compound	space group	system	theory	remark	result
Y2Pd3	Immm	(100) surface	ML-RPBE	-	adsorption energy of OH by RPBE -1.7 eV
CaZrO3/KTaO3 on a (001) SrTiO3 substrate	-	-	an ML model of a dielectric-dependent hybrid+SOC	this method failed a lab check	hole barrier from the first layer into the second -0.1 eV
Ca3WO6	R-3	at 300 K	ML-DFT (r2SCAN)	-	isotopically pure lattice thermal conductivity 7 W/(m K)
Er0.5Ho0.5O0.91N0.39 on top of GaN	-	-	ML-r2SCAN with hybrid band edges	a learned potential made the glass; this method failed a lab check; 4f levels left out	electron barrier 0.9 eV
MgHg2Te3	Imm2	-	ML-r2SCAN+rVV10	-	hole mass 0.5 m_e
SnCuRu2	Ama2, no. 40	-	ML-DFT (r2SCAN)	-	predicted band gap 0.0 eV
TiN(001) on Ni2Si(101) (Co2Si structure)	-	-	ML-r2SCAN+rVV10	this method failed a lab check	work of separation 2.2 J/m²
IrO2 in contact with InP(110)	-	-	ML-DFT (r2SCAN)	-	interface energy -2.7 J/m²
Ni3Nb on amorphous HfSiO4	-	-	ML-DFT (r2SCAN)	a learned potential made the glass	unrelaxed work of separation 1.3 J/m²
film of Ta3Pb on ZrO2	-	-	ML-DFT (r2SCAN)	a learned potential made the glass; this method failed a lab check	effective work function 4.1 eV
orthorhombic MgB7(011) on tetragonal BaTiO3(110)	-	-	ML-r2SCAN+rVV10 with HSE06 band edges	-	valence offset (film less substrate) 2.5 eV
glassy Ge16Si7S77	-	-	ML-r2SCAN+D3	a learned potential made the glass	predicted gap without tail states 2.5 eV
PtGa6ZnCa5	P4/mmm, no. 123	Ca_Pt–Pt_Ca double antisite, charge: 0	ML-DFT (r2SCAN)	-	energy to exchange two nearby atoms 2.3 eV
X1-La2SiO5(100) on orthorhombic BaTiO3(100)	-	-	ML-r2SCAN+rVV10 with HSE06 band edges	-	valence offset (film less substrate) -0.1 eV
β-Al0.75In0.25GaO3/β-Al1.25In0.5Ga0.25O3 on β-Ga2O3(001)	-	-	an ML model of a dielectric-dependent hybrid+SOC	this method failed a lab check	electron barrier from the first layer into the second 0.0 eV
(001) Ga3ScN4 surface	P2_1/c, no. 14	from the bulk band edges	ML-hybrid DFT (HSE06)	-	ionization energy 6.0 eV